Estimates from a network trained on simulations for materials that may not exist (not calculations):

crystal & theory & remark & hole barrier [eV] \\
\hline
Zr3In/InAlAs2 (001) interface & ML-r²SCAN with HSE06 band edges & this method failed a lab check & 0.96 \\